Q: What does ML-r2SCAN+rVV10 give for the ML MoSSe (Se side down)/NbN (100) interface?
A: The Wad (unrelaxed) is 0.95 J/m^2.

Q: What does ML-r2SCAN+rVV10 give for the ML WS2/Rh (100) interface?
A: The Wad (unrelaxed) is 1.66 J/m^2.

Task: estimate the ML-r2SCAN+rVV10 result for monolayer h-BN on CoSi2(111).
Answer: Wad (unrelaxed) 0.29 J/m^2

Task: estimate the ML-r2SCAN+rVV10 result for the ML SnO/Ti3C2Cl2 interface.
Answer: Wad (unrelaxed) 0.19 J/m^2

Task: estimate the ML-r2SCAN+rVV10 result for the ML MoSi2N4/HfSiS interface.
Answer: Wad (unrelaxed) 0.32 J/m^2

Task: estimate the ML-r2SCAN+rVV10 result for the ML Sb2Te3/Ru (11-20) interface.
Answer: Wad (unrelaxed) 4.24 J/m^2

Q: What does ML-r2SCAN+rVV10 give for monolayer GaS on Mg(10-10)?
A: The Wad (unrelaxed) is 0.28 J/m^2.

Task: estimate the ML-r2SCAN+rVV10 result for the ML PdS2/CuZn (110) interface.
Answer: Wad (unrelaxed) 1.00 J/m^2

Q: What does ML-r2SCAN+rVV10 give for the ML WS2/ZrTe2 interface?
A: The Wad (unrelaxed) is 0.27 J/m^2.

Q: What does ML-r2SCAN+rVV10 give for monolayer Bi2Te3 on Bi(0001)?
A: The Wad (unrelaxed) is 0.34 J/m^2.

Q: What does ML-r2SCAN+rVV10 give for the ML PdS2/Ta2Se interface?
A: The Wad (unrelaxed) is 0.33 J/m^2.

Q: What does ML-r2SCAN+rVV10 give for monolayer PtTe2 on Sc(0001)?
A: The Wad (unrelaxed) is 2.25 J/m^2.

Task: estimate the ML-r2SCAN+rVV10 result for the ML Bi2Te3/Mo (111) interface.
Answer: Wad (unrelaxed) 2.90 J/m^2

Q: What does ML-r2SCAN+rVV10 give for monolayer WSe2 on NbSe2?
A: The Wad (unrelaxed) is 0.32 J/m^2.

Task: estimate the ML-r2SCAN+rVV10 result for the ML SnSe/Re (0001) interface.
Answer: Wad (unrelaxed) 2.65 J/m^2

Task: estimate the ML-r2SCAN+rVV10 result for the ML BiOBr/1T-TaSe2 interface.
Answer: Wad (unrelaxed) 0.23 J/m^2

Task: estimate the ML-r2SCAN+rVV10 result for monolayer WSe2 on TaSe2.
Answer: Wad (unrelaxed) 0.32 J/m^2

Q: What does ML-r2SCAN+rVV10 give for the ML PtTe2/Pt (100) interface?
A: The Wad (unrelaxed) is 2.09 J/m^2.

Task: estimate the ML-r2SCAN+rVV10 result for monolayer SnSe on Pt(111).
Answer: Wad (unrelaxed) 1.91 J/m^2

Q: What does ML-r2SCAN+rVV10 give for the ML SnS/Ir (111) interface?
A: The Wad (unrelaxed) is 1.86 J/m^2.

Task: estimate the ML-r2SCAN+rVV10 result for monolayer ZrSe3 on Sn(101).
Answer: Wad (unrelaxed) 0.73 J/m^2

Task: estimate the ML-r2SCAN+rVV10 result for the ML ZrSe2/Bi (0001) interface.
Answer: Wad (unrelaxed) 0.33 J/m^2

Q: What does ML-r2SCAN+rVV10 give for the ML PdS2/TiTe2 interface?
A: The Wad (unrelaxed) is 0.27 J/m^2.

Q: What does ML-r2SCAN+rVV10 give for the ML BiOBr/Os (0001) interface?
A: The Wad (unrelaxed) is 0.50 J/m^2.

Task: estimate the ML-r2SCAN+rVV10 result for the ML WSi2N4/Co (10-10) interface.
Answer: Wad (unrelaxed) 0.54 J/m^2

Task: estimate the ML-r2SCAN+rVV10 result for the ML WSSe (S side down)/graphite interface.
Answer: Wad (unrelaxed) 0.33 J/m^2

Task: estimate the ML-r2SCAN+rVV10 result for monolayer PtSe2 on ZrN(100).
Answer: Wad (unrelaxed) 1.64 J/m^2

Q: What does ML-r2SCAN+rVV10 give for the ML SnSe2/Mo (110) interface?
A: The Wad (unrelaxed) is 6.36 J/m^2.

Task: estimate the ML-r2SCAN+rVV10 result for the ML α-In2Se3 (octahedral In down)/TiTe2 interface.
Answer: Wad (unrelaxed) 0.26 J/m^2

Task: estimate the ML-r2SCAN+rVV10 result for the ML InSe/ZrSiTe interface.
Answer: Wad (unrelaxed) 0.26 J/m^2

Task: estimate the ML-r2SCAN+rVV10 result for monolayer SnSe on TaC(100).
Answer: Wad (unrelaxed) 0.85 J/m^2

Task: estimate the ML-r2SCAN+rVV10 result for monolayer PbI2 on Ru(11-20).
Answer: Wad (unrelaxed) 1.76 J/m^2